We used a machine-learned model to estimate what the named method would give for every value below; these are not calculations or measurements. Some random noise has been added.

Note on an interface between TiAl$_{2}$ and Si(111) containing Sn at a site normally held by Si (remark: an idealized interface): best-site segregation energy (interface minus semiconductor interior) with ML-predicted r2SCAN meta-GGA is about -0.3 eV.
The best-site segregation energy for the O_i defect in the interfacial region of amorphous Zr$_{0.2}$Ti$_{0.8}$O$_{2}$/Ge(001) (remark: an idealized interface; a learned potential made the glass), according to ML-predicted r2SCAN meta-GGA, is -0.93 eV.
The ML-predicted r2SCAN meta-GGA functional places the best-site segregation energy (interface minus semiconductor interior) for N substituting for Si at the interface that Si(111) forms with ZrAs (remark: an idealized interface) at -0.9 eV.
ML-predicted r2SCAN meta-GGA dopant segregation energy for PdSn on Si(111) with one As atom in place of a host Si atom at the interface (remark: an idealized interface): -1.29 eV.
ML-predicted r2SCAN meta-GGA | Ga on a host lattice site at the junction of amorphous Sc$_{0.9}$Si$_{0.1}$O$_{1.55}$ and Ge(001) (remark: an idealized interface; a learned potential made the glass) | segregation energy per atom (most stable interface position minus a position inside the semiconductor) | -0.61 eV
For the segregation energy (minimum dopant energy over interface sites minus its energy within the semiconductor) of Bi substituting for Si located at the Si(001)/Er (hcp) boundary (remark: an idealized interface), ML-predicted r2SCAN meta-GGA yields -3.2 eV.
For the segregation energy (final minus initial energy as the dopant leaves the semiconductor interior for the best interface site) for F at an interstitial site placed at the amorphous HfSiO$_{4}$-on-Si(001) interface (remark: an idealized interface; a learned potential made the glass), the ML-predicted r2SCAN meta-GGA value is -1.94 eV.
ML-predicted r2SCAN meta-GGA interfacial segregation energy (energy at the preferred interface site, taking the semiconductor interior as zero) for the amorphous Al$_{0.5}$Ca$_{0.5}$O$_{0.91}$N$_{0.23}$/Si$_{3}$Ge(001) interface with Sc at an interstitial site (remark: an idealized interface; a learned potential made the glass): -1.7 eV.
Based on ML-predicted r2SCAN meta-GGA, the interface segregation energy (referenced to the dopant inside the semiconductor, negative if the best interface site attracts it) for the V$_{3}$Si/SiGe(110) interface with Be on a host lattice site (remark: an idealized interface) is estimated at -1.48 eV.
Method: ML-predicted r2SCAN meta-GGA; property: dopant segregation energy; structure: the Be-on-Si substitution at the interface of Au$_{3}$Zn on Si(111) (remark: an idealized interface); value: -1.0 eV.
The ML-predicted r2SCAN meta-GGA data give the interfacial segregation energy (energy at the preferred interface site, taking the semiconductor interior as zero) for an interface between Ni$_{2}$Si and Ge(001) containing one Ru atom in an interstitial position (remark: an idealized interface) as about -2.50 eV.
Evaluating the best-site segregation energy for interstitial Co where PdGe meets Si(111) (remark: an idealized interface) with ML-predicted r2SCAN meta-GGA gives -2.0 eV.
The ML-predicted r2SCAN meta-GGA result for the minimum segregation energy (interface minus semiconductor interior, at the most favourable site) of the W_i defect placed at the EuSi$_{2}$-on-Si(110) interface (remark: an idealized interface) is -2.5 eV.
Modelling interstitial Li at the interface of Ge(001) with an overlayer of Tl (hcp) (remark: an idealized interface) with ML-predicted r2SCAN meta-GGA, one finds that the best-site segregation energy (interface minus semiconductor interior) is -0.40 eV.
What does ML-predicted r2SCAN meta-GGA give for the bulk-to-interface segregation energy of one Nb atom in an interstitial position where Y$_{2}$C meets Si(001) (remark: an idealized interface)? about -2.20 eV.
The interfacial segregation energy (energy at the preferred interface site, taking the semiconductor interior as zero) for alpha-FeSi$_{2}$ on Si(001) with one B atom in an interstitial position at the interface (remark: an idealized interface), according to ML-predicted r2SCAN meta-GGA, is -3.2 eV.
[ML-predicted r2SCAN meta-GGA] The best-site segregation energy (interface minus semiconductor interior) for one Al atom in place of a host Si atom at an interface site in the Y/Si(110) stack (remark: an idealized interface) is about -0.2 eV.
